Machine-learning estimates, not calculations

compound & functional & work of separation [J m⁻²] \\
\hline
titanium monosilicide (110) with a ruthenium (0001) overlayer & ML-estimated r2SCAN+rVV10 & 4.23 \\